Estimates, from a fitted model

ML-estimated C12 [GPa]:
FeF 84
Fe0.52Ni0.48 113
RhTl2 55
Sn2SeI0.4Cl1.6 13.8
Nd1.7Ba0.3CuO4 93
ZnSiF6 12.7
Ce3Cd2Si7Al4 52
CaMn0.56Nb0.44O3 100